Surrogate-model predictions

Compound; Theory; W_sep [J/m2]
Mo2B (101) (I4/mcm)/La (111) (Fm-3m); estimated r2SCAN+rVV10; 3.32